Machine-learning estimates, not calculations

{"formula": "cubic yttria", "sg": "Ia-3", "case": "K interstitial defect neighboring a Ni interstitial defect (K_{i}–Ni_{i})", "xc": "estimated HSE06", "pair binding energy for K_{i}[0] + Ni_{i}[-1] ⇌ (K_{i}–Ni_{i})[-1] (energy cost of separating the pair) [eV]": 0.65}
{"formula": "zinc-blende indium phosphide", "case": "substitutional Ta on the In site neighboring substitutional Ti on the In site (Ta_{In}–Ti_{In})", "xc": "ML-predicted HSE06", "pair binding energy for Ta_{In}[+1] + Ti_{In}[0] ⇌ (Ta_{In}–Ti_{In})[+1] (energy cost of separating the pair) [eV]": 0.18}
{"formula": "anatase titanium dioxide", "case": "Co interstitial defect neighboring a Cu interstitial defect (Co_{i}–Cu_{i})", "xc": "ML-estimated HSE06", "pair binding energy for Co_{i}[+2] + Cu_{i}[+1] ⇌ (Co_{i}–Cu_{i})[+3] (energy cost of separating the pair) [eV]": -0.06}
{"formula": "IGZO", "sg": "P2/m", "case": "substitutional Be on the Zn site neighboring substitutional Sn on the Ga site (Be_{Zn}–Sn_{Ga}), an ordered alloy", "xc": "surrogate HSE06", "pair binding energy for EF at the CBM (energy cost of separating the pair) [eV]": 0.11}